Surrogate-model predictions

Be(0001) on lithium niobate-type LiTaO3(10−10) was studied in estimated r²SCAN+rVV10 (remark: this method failed a lab check: a work of adhesion's change between two substrates), where its work of separation equals 0.88 J m⁻².
hexagonal Ni3N(10-11)/tetragonal CrO2(100) was studied in estimated r²SCAN+rVV10, where its work of separation equals 2.5 J m⁻².